Within ML-r2SCAN meta-GGA, Sc₃Ti₄N₈ in C2/m, No. 12 is found to have an imaginary dielectric function ε_2 (interband only) at 1.5 eV of 2.5.
Within ML-r2SCAN meta-GGA, Pd₃CuAu₂ in Cmmm, No. 65 is found to have an imaginary dielectric function ε_2 (interband only) at 1.5 eV of 23.
BaNi₃Zn₉ in C2/m, No. 12 was studied in ML-r2SCAN meta-GGA, where its imaginary dielectric function ε_2 (interband only) at 1.5 eV equals 22.
Within ML-r2SCAN meta-GGA, VPt2Ag in P4/mmm is found to have an imaginary dielectric function ε_2 (interband only) at 1.5 eV of 32.
La2Pd2Cu in C2/m was studied in ML-r2SCAN meta-GGA, where its imaginary dielectric function ε_2 (interband only) at 1.5 eV equals 20.
Within ML-r2SCAN meta-GGA, PuTl₃Pd₄S₅ in I-4m2, No. 119 is found to have an imaginary dielectric function ε_2 (interband only) at 1.5 eV of 11.
Within ML-r2SCAN meta-GGA, Ag₂ZnB₂ in P4/mbm, No. 127 is found to have an imaginary dielectric function ε_2 (interband only) at 1.5 eV of 22.
Ho₁₂Ga₂SiNi₄Pt₄ in R3m, No. 160 was studied in ML-r2SCAN meta-GGA, where its imaginary dielectric function ε_2 (interband only) at 1.5 eV equals 23.
Within ML-r2SCAN meta-GGA, Hf18Co3Mo2P10 in P-62m is found to have an imaginary dielectric function ε_2 (interband only) at 1.5 eV of 27.
BaSrMg₂In₄ in R-3m, No. 166 was studied in ML-r2SCAN meta-GGA, where its imaginary dielectric function ε_2 (interband only) at 1.5 eV equals 31.
SrCa₂Ga in Cmcm, No. 63 was studied in ML-r2SCAN meta-GGA, where its imaginary dielectric function ε_2 (interband only) at 1.5 eV equals 20.
Ti₂PSe₂ in R-3m, No. 166 was studied in ML-r²SCAN+rVV10, where its imaginary dielectric function ε_2 (interband only) at 1.5 eV equals 12.
Within ML-r2SCAN meta-GGA, Ba₇SrPd₈Au₂₄ in Pmmm, No. 47 is found to have an imaginary dielectric function ε_2 (interband only) at 1.5 eV of 18.
Within ML-r2SCAN meta-GGA, ScPt5Cu4 in P4/mmm is found to have an imaginary dielectric function ε_2 (interband only) at 1.5 eV of 26.
V2Pd3Ni3 in P-6m2 was studied in ML-r2SCAN meta-GGA, where its imaginary dielectric function ε_2 (interband only) at 1.5 eV equals 49.
Within ML-r2SCAN meta-GGA, MgHfZr₂C in P4/mmm, No. 123 is found to have an imaginary dielectric function ε_2 (interband only) at 1.5 eV of 18.